These calculated values have been blurred a little, so none is exact

wurtzite AlN in P63mc, nearest-neighbor pair of an aluminum vacancy and beryllium on the aluminum site by approximate HSE06 (remark: Be_Al–v_Al(-4) may not be converged; Be_Al–v_Al can rearrange into a lower defect) -> ε(-3/-4) − E_V 3.19 eV
polar orthorhombic HfO2, Si on Hf's site next to Ta on Hf's site by approximate HSE06 -> energy released by the reaction Si_Hf(+1) + Ta_Hf(+1) → Si_Hf–Ta_Hf(+2) -0.09 eV